ML estimates for materials that may not exist (not calculations)

Within ML-r2SCAN, H2MoO3(SeO3) (P213) is found to have a zero-point energy of 118 meV atom⁻¹.
Rh2Si2O (P63/mmc) was studied in ML-r2SCAN+rVV10, where its total density of states (TDOS) at EF equals 0.28 per eV per atom.
thallium copper neptunium telluride (TlCuNpTe3) (Cmcm) was studied in ML-r2SCAN+rVV10, where its predicted direct gap Eg^dir equals 0.6 eV.
titanium platinum phosphide (Ti4Pt5P) (P4/mmm) was studied in ML-r2SCAN, where its stiffness matrix element C13 equals 153 GPa.
Within ML-r2SCAN, manganese iridium germanide (MnIr4Ge6) (Cc) is found to have a spin polarization P of the electric current of 12 %.
Within ML-HSE06, barium osmium nitride (Ba2OsN4) (I41md) is found to have a predicted direct gap Eg^dir of 2.0 eV.
Within ML-r2SCAN+U, Fe2W3O8 (P63mc) is found to have a μ0M of 0.00 T.
indium aluminum sulfide (In4AlS6) (Cc) was studied in ML-r2SCAN+rVV10, where its formation energy per atom including spin-orbit coupling equals -0.7 eV/atom.